Estimates, from a fitted model

For each compound: ML-estimated bandgap [electronvolts]; ML-estimated volume per atom V₀ [Å³]; ML-estimated bulk modulus [GPa]; ML-estimated melting point [K]
Ga₀.₈Fe₀.₂P₂, 1.05, 16.81, 95, 1243
BaFeSb, 0.29, 28.6, 40.7, 1372
H₁₂Te₄.₅P₀.₅N₂O₃, 2.11, 14.37, 14.0, 521
KAg₅Te₃, 0.60, 26.1, 36.1, 1050
Cs₃Mo₂Sb₉, 0.53, 35.4, 19.5, 945
LaTlZnSe₄, 1.71, 27.4, 35.5, 1175
Fe₄Sn₇S₁₆, 0.99, 21.4, 41.7, 1065
K₃InP₂S₈, 2.84, 26.1, 18.2, 934
BiPbSe₂Cl, 0.95, 27.8, 38.4, 919
Ca₂TaN₃ (Fm3̄m), 2.45, 15.00, 105, 1998
In₀.₂₇Ga₀.₇₃N, 2.41, 12.44, 172, 1950
Cs₅H₃S₅O₁₄ (C2/m), 6.25, 18.41, 17.7, 657
RbNb(NiS2)2, 1.07, 21.6, 32.4, 1233
CrCu₃S₃, 0.94, 16.32, 75, 1241
Cu₀.₀₉Ag₀.₉₁I (F4̄3m), 2.69, 33.1, 25.7, 727
CaFe₁.₉₂Ga₀.₀₈O₄, 1.96, 10.93, 164, 1763
MnO₁.₂₅F₀.₇₅, 2.00, 10.78, 96, 1333
TlNb₃(TeO₆)₂, 3.24, 14.77, 66, 1272
K₄Ge₃Fe₆O₁₇, 2.31, 13.59, 94, 1393
Bi₂Sn₀.₄₅Ge₂.₅₅Te₆ (R3̄m), 0.30, 29.9, 37.9, 791
CeMg₃S₄, 2.12, 20.1, 73, 1966
CsHo₂Ag₃Te₄.₉Se₀.₁, 1.27, 30.8, 34.0, 1266
TePBr, 1.84, 29.3, 19.2, 526
Eu0.96Y0.04CdGeSe4, 2.22, 27.2, 38.4, 1171
CsLu₀.₈Sc₀.₂Se₂O₆ (Pnma), 5.04, 17.64, 32.5, 1177
Al₀.₉₅Ga₀.₀₅Sb₀.₈As₀.₂, 1.50, 27.5, 60, 1277
Ba₃GeBi₄SeO₁₄, 3.16, 16.95, 59, 1237
Ba2CaBN3, 2.23, 18.69, 63, 1343
RbDyCdTe₂.₈S₀.₂ (Cmcm), 1.80, 34.7, 21.5, 1300
NaMg₂FeS₄, 1.78, 20.4, 52, 1261
Ag3Te0.8AuS1.2, 0.83, 21.0, 52, 916
LuScFe₂O₅.₉₅S₀.₀₅, 1.80, 11.14, 180, 1917